Estimated by a model fitted to DFT

Within surrogate r2SCAN, vacancy-assisted I on As sites (with V_As) in charge state -1 in zinc-blende AlAs is found to have an activation energy for migration of 3.09 eV. Cd on La's site next to interstitial N in hexagonal La2O3 [P-3m1] was studied in estimated HSE06, where its binding energy (positive if they attract) (between neutral defects) equals 2.48 eV.